The room-temperature ML-estimated band gap for Ga2Te4.94S0.06 is approximately 1.13 eV.
By comparison, the ML-estimated energy gap of GaZnPS is 1.89 eV.